ML-RPBE gives the (10-12) surface of MnTa in P63/mmc an adsorption energy of OH calculated with the RPBE functional of -1.62 eV.
ML-r2SCAN+U gives rhombohedral Hf2Mn2LaSr3O12 in R-3m a shear modulus of 99 GPa.
ML-r2SCAN meta-GGA gives hexagonal Pt3Nd5 in P63/mcm a room-temperature resistivity of 175 μΩ-cm.
ML-r2SCAN meta-GGA predicts that a neutral copper monovacancy in trigonal IrCuTeO6 in P-31c (Cu-rich) has an E_form of 1.88 eV.
ML-r2SCAN meta-GGA predicts that Ti4O3F2 in Pmmn has an estimated electronic band gap of 0.00 eV.
ML-HSE06 hybrid DFT gives gold replacing oxygen in tetragonal USc2O6 in P42/mnm (remark: further charges may be stable) a transition level ε(+1/0) measured from the VBM of 2.27 eV.
ML-r2SCAN meta-GGA gives BiMoO4Br in P-1 a lattice contribution to the thermal conductivity at 300 K (directional average, single isotope per element, r2SCAN + BTE) of 0.85 W/(m·K).
ML-r2SCAN+rVV10 predicts that amorphous La0.46W0.25B0.12N0.17 (ρ = 2.743 g/cm³) (remark: a learned potential made the glass) has a formation energy of -0.15 eV/atom.
ML-r2SCAN+rVV10 predicts that Pb(111) on MoSi2(001) (molybdenum disilicide structure) (remark: this method failed a lab check) has a work of separation W_sep of 1.41 J/m².
ML-r2SCAN meta-GGA gives a VN/InGaP2(110) stack an interface energy E_int of 0.99 J/m².
ML-HSE06, on the structure from r2SCAN+U predicts that monoclinic WMn2Ti3O12 in Cm has a high-frequency dielectric constant of 5.27.
ML-r2SCAN+rVV10 predicts that amorphous Bi45Nb35Ti12Ni8 oxide (remark: a learned potential made the glass) has a formation energy of -2.27 eV/atom.